Predictions of a model fitted to DFT for materials that may not exist (not simulated directly):

| Crystal | Symmetry | Method | Debye temperature (Θ_D) [K] |
|---|---|---|---|
| orthorhombic Rh-Pt-Au compound RhPtAu | Pnma | ML-r2SCAN meta-GGA | 243 |
| trigonal Sc-Cu-Zn compound Sc2Cu6Zn | P-3m1 | ML-r2SCAN meta-GGA | 278 |
| rhombohedral Ge3S2 | R-3m | ML-r2SCAN meta-GGA | 282 |
| Ba2ScYS5 | Cmc21 | ML-r2SCAN+rVV10 | 293 |
| Be2Ni2Bi2O | P63/mmc | ML-r2SCAN+rVV10 | 230 |
| hexagonal Gd-Pd-Zn compound GdPdZn | P-62m | ML-r2SCAN meta-GGA | 216 |
| Ba3Ca2 | R3c | ML-r2SCAN meta-GGA | 125 |
| orthorhombic yttrium aluminum rhodium germanide YAl2RhGe2 | Imma | ML-r2SCAN meta-GGA | 394 |
| orthorhombic Mg-Co-Ga compound MgCoGa4 | Cmcm | ML-r2SCAN meta-GGA | 319 |
| Y3Mg3CoCuGa | P4/mmm | ML-r2SCAN meta-GGA | 317 |
| RbZn(HSeO3)2F | P2/c | ML-r2SCAN meta-GGA | 279 |
| Y2FeO4 | Ibam | ML-r2SCAN meta-GGA | 453 |
| tetragonal Cr-Rh-Zn compound CrRh4Zn3 | P4/mmm | ML-r2SCAN meta-GGA | 405 |
| monoclinic Sc3Co3Sb3Ir2 | Pc | ML-r2SCAN meta-GGA | 354 |
| monoclinic Hf3Mg4Ti3Cu4P8 | C2 | ML-r2SCAN meta-GGA | 437 |
| HfAu3Mn2 | P63/mmc | ML-r2SCAN meta-GGA | 225 |